# Neural-network predictions for known or invented materials

ML-r²SCAN, quasi-harmonic to first order gives Pd2Sc2O7 (space group Fd-3m) a mean linear thermal expansion at 300 K by r2SCAN of 7.4 10⁻⁶/K.

ML-r2SCAN meta-GGA gives monoclinic MgTeO$_{4}$ (space group No. 14) a mean linear thermal expansion at 300 K of 6.8 ppm/K.

ML-r2SCAN meta-GGA gives rhombohedral PaV$_{3}$O$_{6}$ (space group No. 146) a mean linear thermal expansion at 300 K of 6.1 ppm/K.

ML-r²SCAN, quasi-harmonic to first order predicts that triclinic SrThNb$_{2}$O$_{8}$ (space group No. 2) has a mean linear thermal expansion at 300 K by r2SCAN of 9.0 10⁻⁶/K.

ML-r²SCAN, quasi-harmonic to first order gives trigonal Ga$_{2}$Co$_{3}$Si$_{10}$B$_{6}$Au$_{3}$ (space group No. 143) a mean linear thermal expansion at 300 K by r2SCAN of 7.9 10⁻⁶/K.

ML-r2SCAN meta-GGA predicts that PdNb2O6 (space group C2/c) has a mean linear thermal expansion at 300 K of 2.7 ppm/K.

ML-r²SCAN+rVV10, quasi-harmonic to first order predicts that rhombohedral CuSnBiSe (space group No. 160) has a mean linear thermal expansion at 300 K by r2SCAN of 10.3 10⁻⁶/K.

ML-r²SCAN, quasi-harmonic to first order predicts that Al7Fe3Cu3 (space group P-6m2) has a mean linear thermal expansion at 300 K by r2SCAN of 13.1 10⁻⁶/K.

ML-r2SCAN meta-GGA predicts that CaZr2O5 (space group Cmcm) has a mean linear thermal expansion at 300 K of 5.1 ppm/K.

ML-r2SCAN meta-GGA gives cubic HfMn$_{4}$Zn (space group No. 216) a mean linear thermal expansion at 300 K of 14.6 ppm/K.

ML-r2SCAN meta-GGA predicts that orthorhombic Cs$_{3}$Ac$_{8}$Ge$_{7}$ (space group No. 33) has a mean linear thermal expansion at 300 K of 14.6 ppm/K.

ML-r²SCAN, quasi-harmonic to first order gives orthorhombic Y$_{3}$Al$_{5}$ (space group No. 63) a mean linear thermal expansion at 300 K by r2SCAN of 11.8 10⁻⁶/K.

ML-r²SCAN, quasi-harmonic to first order predicts that Sc6BBi2 (space group Fm-3m) has a mean linear thermal expansion at 300 K by r2SCAN of 12.6 10⁻⁶/K.

ML-r²SCAN, quasi-harmonic to first order predicts that cubic Lu$_{3}$AlC (space group No. 221) has a mean linear thermal expansion at 300 K by r2SCAN of 7.4 10⁻⁶/K.

ML-r²SCAN, quasi-harmonic to first order gives rhombohedral MgSiO$_{3}$ (space group No. 155) a mean linear thermal expansion at 300 K by r2SCAN of 7.4 10⁻⁶/K.

ML-r²SCAN, quasi-harmonic to first order gives cubic Ba$_{3}$Y$_{9}$Co$_{6}$Pb (space group No. 204) a mean linear thermal expansion at 300 K by r2SCAN of 12.7 10⁻⁶/K.

ML-r²SCAN, quasi-harmonic to first order gives triclinic C$_{16}$H$_{10}$N$_{4}$O$_{2}$ (space group No. 2) a mean linear thermal expansion at 300 K by r2SCAN of 18.9 10⁻⁶/K.

ML-r2SCAN meta-GGA gives tetragonal Li$_{4}$RhH$_{5}$ (space group No. 87) a mean linear thermal expansion at 300 K of 27.7 ppm/K.

ML-r²SCAN, quasi-harmonic to first order gives orthorhombic WNb$_{8}$C (space group No. 31) a mean linear thermal expansion at 300 K by r2SCAN of 6.0 10⁻⁶/K.

ML-r²SCAN, quasi-harmonic to first order predicts that tetragonal ZnSO$_{4}$ (space group No. 82) has a mean linear thermal expansion at 300 K by r2SCAN of 8.5 10⁻⁶/K.

ML-r²SCAN, quasi-harmonic to first order predicts that orthorhombic MgPu$_{3}$N$_{4}$ (space group No. 65) has a mean linear thermal expansion at 300 K by r2SCAN of 10.1 10⁻⁶/K.

ML-r2SCAN meta-GGA predicts that Gd3Sc4In9S24 (space group P-1) has a mean linear thermal expansion at 300 K of 9.3 ppm/K.

ML-r2SCAN meta-GGA predicts that trigonal Al$_{8}$In$_{4}$N$_{3}$ (space group No. 164) has a mean linear thermal expansion at 300 K of 13.5 ppm/K.

ML-r²SCAN+U predicts that triclinic Ra$_{2}$Mn$_{2}$Fe$_{3}$O$_{11}$ (space group No. 2) has a mean linear thermal expansion at 300 K of 8.6 ppm/K.

ML-r²SCAN+rVV10, quasi-harmonic to first order predicts that Mg3P2O8 (space group Cmce) has a mean linear thermal expansion at 300 K by r2SCAN of 8.1 10⁻⁶/K.

ML-r2SCAN meta-GGA gives tetragonal Ag$_{2}$MgSnS$_{4}$ (space group No. 82) a mean linear thermal expansion at 300 K of 5.3 ppm/K.

ML-r²SCAN+rVV10, quasi-harmonic to first order gives Ag2HgSiTe4 (space group I-42m) a mean linear thermal expansion at 300 K by r2SCAN of 6.4 10⁻⁶/K.

ML-r2SCAN meta-GGA predicts that hexagonal Zr$_{3}$Cd$_{3}$Bi$_{2}$P$_{3}$ (space group No. 187) has a mean linear thermal expansion at 300 K of 13.8 ppm/K.

ML-r²SCAN, quasi-harmonic to first order predicts that rhombohedral Sc$_{6}$Zn$_{3}$In$_{7}$Co$_{3}$Au$_{5}$ (space group No. 160) has a mean linear thermal expansion at 300 K by r2SCAN of 14.0 10⁻⁶/K.

ML-r2SCAN meta-GGA predicts that Ba6Sr2Mg (space group C2/m) has a mean linear thermal expansion at 300 K of 20.0 ppm/K.

ML-r2SCAN meta-GGA gives tetragonal MgNi$_{9}$Ge$_{2}$ (space group No. 123) a mean linear thermal expansion at 300 K of 12.2 ppm/K.

ML-r2SCAN meta-GGA gives rhombohedral Sr$_{4}$PtO$_{6}$ (space group No. 167) a mean linear thermal expansion at 300 K of 11.9 ppm/K.